Surrogate-model predictions for real and hypothetical materials (not simulated directly)

crystal & space group & system & functional & median speed (heat carriers) [km/s] \\
\hline
VCd$_2$SbP$_2$O$_{12}$ & Pnma, #62 & for T = 300 K & ML-DFT (r2SCAN) & 2.44 \\